Output of a DFT surrogate for real and hypothetical materials (not simulated directly).

When trigonal Ca3TlIn2P2Se10 [P-3m1, #164] is calculated with ML-r2SCAN+rVV10, the predicted minimum direct band gap is 0.84 eV.

When Co incorporated on the Al sublattice in cubic AlP [F-43m, #216] (in the growth limit that most favours this defect) is calculated with ML-r2SCAN with HSE06 band edges (remark: further charges may be stable), the formation energy E_f of the defect with charge +2 for a Fermi level at the top of the valence band is 1.69 eV.

When tetragonal Fe2Ta3RhSn2 [I-42d, #122] is calculated with ML-DFT (r2SCAN), the unsigned degree of spin polarisation at EF is 1.3 %.

We ran ML-r2SCAN+U on cubic LaCu3Zn4Ge12 [Im-3, #204] and found that its degree of transport spin polarisation is 20 %.

When the P-3m1 Co2AlSi2 (0001)/I4/mcm Mo5Ge3 (110) interface is calculated with ML-r2SCAN+rVV10, the work function of Co2AlSi2 minus that of Mo5Ge3 is 0.59 eV.

We ran ML-DFT (r2SCAN) on triclinic LaCuW2O8 [P-1, #2] and found that its sound velocity vT (shear mode) is 2.41 km/s.

We ran ML-r2SCAN+rVV10 with HSE06 band edges on P63mc GaN (0001)A on top of P63/mmc GaS (0001) and found that its conduction band step from GaS to GaN is -0.95 eV.

When tetragonal MgInGaS4 [I-4, #82] is calculated with ML-DFT (r2SCAN), the hydrostatic charge coefficient dh (absolute value) is 0.00 pC/N.

When trigonal Ti3Al6MoO21 [P321, #150] is calculated with ML-DFT (r2SCAN), the net magnetization is 0.004 μ_B/atom.

When monoclinic Na2Al2GeO6 [C2/m, #12] is calculated with ML-DFT (r2SCAN), the elastic stiffness C11 is 341 GPa.

We ran ML-DFT (r2SCAN) on Li3Pd3Ge2 [P-62m] and found that its Young's modulus of elasticity is 93 GPa.

We ran ML-hybrid DFT (HSE06) on rhombohedral CaRuBr5Cl [R-3m, #166] and found that its refractive index is 2.05.